Within ML-r²SCAN+rVV10, amorphous H51C34O7Mo8 at 1.908 g/cm³ (remark: a learned potential made the glass) is found to have a tensile modulus of 94 GPa.
amorphous calcium-magnesium-nickel (73 at.% Ca, 16 at.% Mg and 11 at.% Ni) was studied in ML-r2SCAN (remark: a learned potential made the glass; the modulus is about 15% above a fully relaxed glass's), where its tensile modulus equals 20 GPa.
amorphous Si95Hf5 oxynitride with 43% N was studied in ML-r²SCAN+rVV10 (remark: a learned potential made the glass), where its tensile modulus equals 146 GPa.
Within ML-r²SCAN+rVV10, non-crystalline indium-germanium-selenium (16 at.% In, 35 at.% Ge and 49 at.% Se) (remark: a learned potential made the glass) is found to have a tensile modulus of 34 GPa.
amorphous Ge11S51Te38 was studied in ML-r²SCAN+rVV10 (remark: a learned potential made the glass), where its tensile modulus equals 17 GPa.
Within ML-r2SCAN, amorphous potassium-tungsten-silicon (46 at.% K, 45 at.% W and 9 at.% Si) (remark: a learned potential made the glass; the modulus is about 15% above a fully relaxed glass's) is found to have a tensile modulus of 26 GPa.
Within ML-r²SCAN+rVV10, non-crystalline Ta-Si-Li-O (cation ratio Ta:Si:Li = 53:42:5) (remark: a learned potential made the glass) is found to have a tensile modulus of 76 GPa.
non-crystalline Ta-Hf-Al-O (cation ratio Ta:Hf:Al = 37:33:30) was studied in ML-r²SCAN+rVV10 (remark: a learned potential made the glass), where its tensile modulus equals 123 GPa.
Within ML-r²SCAN+rVV10, non-crystalline Si$_{0.079}$C$_{0.921}$:H (24 at.% H, mass density 2.226 g cm⁻³) (remark: a learned potential made the glass) is found to have a tensile modulus of 206 GPa.
Within ML-r²SCAN+rVV10, non-crystalline niobium-carbon-nitrogen-hydrogen (23 at.% Nb, 36 at.% C, 18 at.% N and 23 at.% H, mass density 2.307 g cm⁻³) (remark: a learned potential made the glass) is found to have a tensile modulus of 189 GPa.
non-crystalline Al$_{14.2}$B$_{14.2}$Si$_{13.4}$O$_{35.5}$N$_{22.7}$ was studied in ML-r²SCAN+rVV10 (remark: a learned potential made the glass), where its tensile modulus equals 128 GPa.
non-crystalline magnesium-silicon-nitrogen (5 at.% Mg, 60 at.% Si and 35 at.% N, mass density 2.589 g cm⁻³) was studied in ML-r²SCAN+rVV10 (remark: a learned potential made the glass), where its tensile modulus equals 166 GPa.
Within ML-r²SCAN+rVV10, non-crystalline germanium-carbon-nitrogen (20 at.% Ge, 52 at.% C and 28 at.% N, mass density 2.236 g cm⁻³) (remark: a learned potential made the glass) is found to have a tensile modulus of 151 GPa.
amorphous As48S21La31 was studied in ML-r²SCAN+rVV10 (remark: a learned potential made the glass), where its tensile modulus equals 47 GPa.
Within ML-r²SCAN+rVV10, non-crystalline (Si$_{0.54}$Hf$_{0.46}$)O$_{2}$ (remark: a learned potential made the glass) is found to have a tensile modulus of 86 GPa.
Within ML-r²SCAN+rVV10, amorphous Hf80Sn20 oxide (remark: a learned potential made the glass) is found to have a tensile modulus of 145 GPa.
Within ML-r²SCAN+rVV10, amorphous Cr53S3Te44 (remark: a learned potential made the glass) is found to have a tensile modulus of 40 GPa.
Within ML-r²SCAN+rVV10, non-crystalline Si-Sr-Zn-O (cation ratio Si:Sr:Zn = 64:20:16) (remark: a learned potential made the glass) is found to have a tensile modulus of 64 GPa.
amorphous cobalt-tungsten-boron (65 at.% Co, 23 at.% W and 12 at.% B) was studied in ML-r2SCAN (remark: a learned potential made the glass; the modulus is about 15% above a fully relaxed glass's), where its tensile modulus equals 194 GPa.
Within ML-r²SCAN+rVV10, non-crystalline strontium-carbon (52 at.% Sr and 48 at.% C, mass density 2.180 g cm⁻³) (remark: a learned potential made the glass) is found to have a tensile modulus of 37 GPa.
non-crystalline Hf$_{26.6}$Bi$_{13.7}$O$_{31.6}$N$_{28.1}$ was studied in ML-r²SCAN+rVV10 (remark: a learned potential made the glass), where its tensile modulus equals 112 GPa.
Within ML-r²SCAN+rVV10, non-crystalline gallium-arsenic-phosphorus-tellurium (11 at.% Ga, 22 at.% As, 29 at.% P and 38 at.% Te) (remark: a learned potential made the glass) is found to have a tensile modulus of 27 GPa.
Within ML-r²SCAN+rVV10, non-crystalline In/Hf-doped SnO$_{2}$ (12 cation % In and 6 cation % Hf) (remark: a learned potential made the glass) is found to have a tensile modulus of 128 GPa.
Within ML-r²SCAN+rVV10, non-crystalline Si$_{29.4}$Mg$_{12.6}$O$_{31.3}$N$_{26.7}$ (remark: a learned potential made the glass) is found to have a tensile modulus of 150 GPa.
amorphous Si37Sb42Ga16S5 was studied in ML-r²SCAN+rVV10 (remark: a learned potential made the glass), where its tensile modulus equals 58 GPa.
Within ML-r²SCAN+rVV10, amorphous Si63Sr37 oxynitride with 58% N (remark: a learned potential made the glass) is found to have a tensile modulus of 103 GPa.
amorphous Zr84Ir16 was studied in ML-r2SCAN (remark: a learned potential made the glass; the modulus is about 15% above a fully relaxed glass's), where its tensile modulus equals 74 GPa.
non-crystalline Ta-Si-Hf-O (cation ratio Ta:Si:Hf = 51:31:18) was studied in ML-r²SCAN+rVV10 (remark: a learned potential made the glass), where its tensile modulus equals 83 GPa.
amorphous Si85H10C5 at 2.114 g/cm³ was studied in ML-r²SCAN+rVV10 (remark: a learned potential made the glass), where its tensile modulus equals 98 GPa.
Within ML-r²SCAN+rVV10, non-crystalline Ta/La-doped HfO$_{2}$ (13 cation % Ta and 6 cation % La) (remark: a learned potential made the glass) is found to have a tensile modulus of 138 GPa.
non-crystalline boron-tellurium (68 at.% B and 32 at.% Te) was studied in ML-r2SCAN (remark: a learned potential made the glass; the modulus is about 15% above a fully relaxed glass's), where its tensile modulus equals 71 GPa.
Within ML-r²SCAN+rVV10, amorphous Ge54Se21Te25 (remark: a learned potential made the glass) is found to have a tensile modulus of 33 GPa.